| Compound | Space group | Functional | Largest longitudinal e [C/m²] |
|---|---|---|---|
| SrTiZr2O7 | #5 | ML-DFT-r2SCAN | 1.26 |
| ZnPtSb2O6 | #1 | ML-DFT-r2SCAN | 2.80 |